Surrogate-model predictions (not calculations):

With ML-r2SCAN+rVV10 with HSE06 band edges, we obtain for the arsenene monolayer/Pt(111) interface (remark: this method failed a lab check) a barrier height ΦBn of 0.91 eV.
Calculations on a neutral vacant O site (Va_{O}) in CuMn2InO4 [P-3m1] (O-rich) with ML-DFT-r2SCAN yield a defect formation energy of 3.89 eV.